Machine-learning estimates, not calculations

* PtSn2(111) on Ni2In3(0001): ML-predicted r2SCAN+rVV10 work of separation 2.2 J m⁻²
* Pd(111) on YP(100): ML-predicted r2SCAN+rVV10 work of separation 2.8 J m⁻²
* Pmmn RuB2(100) on F-43m InSb(111)A: ML-predicted r2SCAN+rVV10 (remark: this method failed a lab check: work of separation) work of separation 1.6 J m⁻²
* Mo(100) on Sm(0001): ML-predicted r2SCAN+rVV10 work of separation 3.6 J m⁻²
* I4/mmm Pa(101) on R-3m Pt2Te3(0001): ML-predicted r2SCAN+rVV10 work of separation 1.9 J m⁻²
* P-3m1 Co2AlSi2(0001) on Pm-3m TmAu(110): ML-predicted r2SCAN+rVV10 work of separation 2.9 J m⁻²
* R3c BiFeO3(11-20) on F-43m ZnS(110): ML-predicted r2SCAN+rVV10 work of separation 1.2 J m⁻²
* Nb5N6(0001) on NdMg2(111): ML-predicted r2SCAN+rVV10 work of separation 2.8 J m⁻²
* Ta(100) on Co2B(101): ML-predicted r2SCAN+rVV10 work of separation 5.2 J m⁻²
* LaCuO3(11-20) on Zn(0001): ML-predicted r2SCAN+rVV10 work of separation 1.8 J m⁻²
* PbS(100) on hexagonal CdSe(10-10): ML-predicted r2SCAN+rVV10 work of separation 0.4 J m⁻²
* Zr2Si(211) on YGa2(0001): ML-predicted r2SCAN+rVV10 work of separation 2.7 J m⁻²